Learned estimates of DFT results for known or invented materials

Crystal  Space group  Case  Functional  Phonon frequency below which 50% of the heat is carried [cm-1]
Sr2Bi3Nb3O14  #9  at 300 K  ML-DFT-r2SCAN  52
Mg6BeZnO8  P4/mmm  at 300 K  ML-DFT-r2SCAN  93
Li3BP2O8  #2  at 300 K  ML-DFT-r2SCAN  68
Ca2BiAlO6  #14  at 300 K  ML-DFT-r2SCAN  68